Read every value below as a machine-learned estimate of what the stated method would give, not as a calculation or measurement. Some random noise has been added.

ML-predicted r2SCAN | substitutional As on the Si site at an interface site in the Pt/Si(111) stack (remark: an idealized interface) | segregation energy (energy change on moving the dopant from inside the semiconductor to its most stable interface site) | -0.7 eV
Density functional theory with ML-predicted r2SCAN puts the segregation energy (final minus initial energy as the dopant leaves the semiconductor interior for the best interface site) for the O interstitial at the SiGe(001) face beneath a layer of amorphous Si0.6Ca0.4O1.16N0.29 (remark: an idealized interface; a learned potential made the glass) at -0.4 eV.
ML-predicted HSE06 | the SbSi2V cluster in germanium | total binding energy (neutral cluster relative to all its separate neutral parts, positive if bound) | 1.7 eV
For one Bi atom in place of a host Si atom sitting between the Sr5Ge3 (relaxed from COD 8101451) film and the Si(110) surface (remark: an idealized interface), the ML-predicted r2SCAN interfacial dopant segregation energy is about -1.77 eV.
Estimated best-site segregation energy for one Au atom in an interstitial position at the plane of contact between EuSi2 and Si(110) (remark: an idealized interface) (ML-predicted r2SCAN): about -2.91 eV.
At the ML-predicted r2SCAN level, the interface segregation energy (lowest-energy interface site minus semiconductor bulk site) for NiSi on Ge(111) with the Na interstitial at the interface (remark: an idealized interface) is -1.3 eV.
[ML-predicted r2SCAN] The interface segregation energy (lowest-energy interface site minus semiconductor bulk site) for substitutional Te at the interface of Si(001) with an overlayer of VIr (relaxed from COD 2310206) (remark: an idealized interface) is -1.3 eV.
According to ML-predicted r2SCAN, the segregation energy (best interface site versus semiconductor bulk, negative values favour pile-up) for substitutional Al on the Si site in the interfacial region of amorphous Hf0.6Mg0.4O1.6/Si(001) (remark: an idealized interface; a learned potential made the glass) equals -1.1 eV.
ML-predicted r2SCAN puts the segregation energy (minimum dopant energy over interface sites minus its energy within the semiconductor) for S on the Ge sublattice at the interface between TiAl3 (D022) and Ge(001) (remark: an idealized interface) at about -2.4 eV.
Within ML-predicted HSE06, the binding energy for one Sb atom in place of a host O atom as a nearest neighbour of Mo substituting for Zr in ZrO2 (remark: all defects neutral) comes to 1.6 eV.
ML-predicted HSE06 predicts the pairwise binding energy for the 1NN complex of a single B interstitial with the Zn_Ge substitutional defect in SiGe, ordered as zinc blende (the real alloy is random) (remark: all defects neutral) to be 2.39 eV.
Modelling C occupying one Si site placed at the RhGe-on-Si(001) interface (remark: an idealized interface) with ML-predicted r2SCAN, one finds that the segregation energy per atom (most stable interface position minus a position inside the semiconductor) is about -0.8 eV.
For a system consisting of an interface holding 3.2e14 atoms/cm² of S between Ca(111) and Al-ended V2AlC(0001) (211 MAX structure) (remark: not checked against measurements), the ML-predicted r2SCAN interfacial work of separation (both surfaces relaxed, impurity retained by the one that binds it more strongly) is 1.8 J/m².
Going by ML-predicted HSE06, the binding energy (neutral pair relative to its separate neutral parts, positive if bound) for the C_i defect adjacent to interstitial N in germanium should be about 2.4 eV.
